Machine-learning estimates, not calculations

crystal, case, method, binding energy for Al_W(-1) + P_W(0) → Al_W–P_W(-1) [eV]
2H-WS2, substitutional Al on the W site next to P substituting for W, ML-predicted HSE06, 0.25